Machine-learning estimates, not calculations

{"formula": "diamond", "case": "first-neighbour pair formed by the Al-on-C substitution and H substituting for C", "xc": "ML-predicted HSE06", "remark": "shallow levels aren't counted", "ε(0/-1) above the valence band maximum [eV]": 1.12}
{"formula": "α-quartz GeO2", "sg": "P3121", "case": "As atom occupying an O site paired with C substituting for Ge", "xc": "estimated HSE06", "remark": "shallow levels aren't counted", "transition level above valence band (+1/0) [eV]": 2.86}
{"formula": "monoclinic HfO2", "case": "1NN complex of Br on the O sublattice with one H atom in an interstitial position", "xc": "ML-predicted HSE06", "remark": "shallow levels aren't counted", "location of ε(+4/+2) above the valence band edge [eV]": 0.55}
{"formula": "4H-SiC", "case": "extra Cl atom between lattice sites with the Be-on-Si substitution as its nearest neighbour", "xc": "estimated HSE06", "remark": "shallow levels aren't counted", "transition level above valence band (0/-1) [eV]": 0.81}
{"formula": "diamond cubic Si", "sg": "Fd-3m", "case": "nearest-neighbor pair of a nitrogen interstitial and an extra, interstitial iron atom", "xc": "ML-HSE06", "remark": "shallow levels aren't counted", "ε(+1/0) referenced to the valence band edge [eV]": 0.55}
{"formula": "baddeleyite (ZrO2)", "case": "complex of Sc in place of one Zr atom and a Ni atom at an interstitial site", "xc": "estimated HSE06", "remark": "shallow levels aren't counted", "+1/0 charge-state transition energy above the VBM [eV]": 2.43}
{"formula": "zinc-blende AlAs", "sg": "F-43m", "case": "Ni substituting for Al and Be occupying one Al site on neighbouring sites", "xc": "surrogate HSE06", "remark": "shallow levels aren't counted", "0/-1 charge-state transition energy above the VBM [eV]": 0.37}
{"formula": "β-Ga2O3", "sg": "C2/m", "case": "interstitial Ga beside a Li atom occupying a Ga site", "xc": "ML-HSE06", "remark": "shallow levels aren't counted", "transition level above valence band (+3/+2) [eV]": 0.27}
{"formula": "α-Al2O3", "case": "first-neighbour pair formed by Sn occupying one Al site and Hf at a site normally held by Al", "xc": "surrogate HSE06", "remark": "shallow levels aren't counted", "position of the 0/-1 level above the VBM [eV]": 7.08}
{"formula": "bulk 2H-WSe2", "case": "Ag substituting for W paired with Al at a W site", "xc": "ML-predicted HSE06", "remark": "shallow levels aren't counted", "-2/-3 ionization level above the VBM [eV]": 1.03}
{"formula": "wurtzite AlN", "case": "Ni_Al-Re_Al pair", "xc": "surrogate HSE06", "remark": "shallow levels aren't counted", "transition level above valence band (-2/-3) [eV]": 5.34}
{"formula": "rhombohedral perovskite LaAlO3", "case": "C substituting for La directly beside Sr at a site normally held by Al", "xc": "estimated HSE06", "remark": "shallow levels aren't counted", "transition level above valence band (-4/-5) [eV]": 5.11}
{"formula": "A-La2O3", "case": "As at a site normally held by La with an extra Cr atom between lattice sites as its nearest neighbour", "xc": "surrogate HSE06", "remark": "shallow levels aren't counted", "(+1/0) level measured from the valence band maximum [eV]": 3.29}
{"formula": "wurtzite GaN", "case": "1NN complex of Ca occupying one Ga site with the Y_Ga substitutional defect", "xc": "ML-estimated HSE06", "remark": "shallow levels aren't counted", "ε(+1/0) − E_V [eV]": 0.11}
{"formula": "c-In2O3", "case": "Ca_In-Ti_In complex", "xc": "ML-HSE06", "remark": "shallow levels aren't counted", "+2/+1 ionization level above the VBM [eV]": 0.1}
{"formula": "HfZrO4", "sg": "Pc", "case": "Ba-on-Hf substitution directly beside Ge at a site normally held by Zr, an ordered alloy", "xc": "ML-predicted HSE06", "remark": "shallow levels aren't counted", "ε(0/-2) referenced to the valence band edge [eV]": 1.74}
{"formula": "ZrSiO4", "sg": "I41/amd", "case": "Al replacing a Zr atom paired with Mg at a Zr site", "xc": "surrogate HSE06", "remark": "shallow levels aren't counted", "-2/-3 ionization level above the VBM [eV]": 1.74}
{"formula": "germanium", "case": "Al on Ge's site next to Be on Ge's site", "xc": "ML-estimated HSE06", "remark": "shallow levels aren't counted", "ε(-2/-3) − E_V [eV]": 0.41}
{"formula": "h-BN", "sg": "P63/mmc", "case": "Mg_B substitution paired with Y at a B site", "xc": "ML-predicted HSE06", "remark": "shallow levels aren't counted", "thermodynamic charge transition level (+1/0) from the valence band [eV]": 1.49}
{"formula": "alpha-quartz SiO2", "sg": "P3221", "case": "interstitial N beside a Fe atom at an interstitial site", "xc": "ML-estimated HSE06", "remark": "shallow levels aren't counted", "thermodynamic charge transition level (+2/+1) from the valence band [eV]": 0.48}
{"formula": "bulk 2H-WS2", "case": "Ca on W's site next to N on S's site", "xc": "ML-estimated HSE06", "remark": "shallow levels aren't counted", "ε(0/-1) referenced to the valence band edge [eV]": 0.3}
{"formula": "rutile SnO2", "case": "magnesium on the tin site beside hafnium substituting for tin", "xc": "surrogate HSE06", "remark": "shallow levels aren't counted", "transition level above valence band (-1/-2) [eV]": 1.41}
{"formula": "β-Si3N4", "case": "complex of a P atom occupying a N site and Y at a Si site", "xc": "ML-predicted HSE06", "remark": "shallow levels aren't counted", "energy of the +4/+3 transition above the valence band top [eV]": 0.24}
{"formula": "crystalline InGaZnO4, with Ga and Zn ordered in rows", "case": "Nb on Zn's site next to Nb on Zn's site", "xc": "ML-estimated HSE06", "remark": "shallow levels aren't counted", "transition level above valence band (+3/+2) [eV]": 2.34}